Estimates, from a fitted model

For each compound: ML-estimated mean atomic volume [Å³]; ML-estimated highest optical phonon frequency [cm⁻¹]; ML-estimated Debye temperature [K]
CaZnSbHO5 = 11.20 1603 451
H9GaN3F3 (#11) = 8.44 2972 398
RuH5Ta2SBr3O3 = 15.77 2367 197
KYbZnO3 = 14.26 620 355
ScBi0.5Al0.5ZnO4 = 12.01 740 468
FeC2F6TeCl3 = 19.63 1314 174
Na6H5FeCl2O = 15.21 1457 342
NdP2ClO9 = 14.04 1299 357